Output of a DFT surrogate for known or invented materials (not calculations):

When MgHgSn$_{2}$P$_{4}$ (I$\bar{4}$2m) is calculated with ML-r2SCAN+rVV10, the magnetization M is 0.000 μB per atom.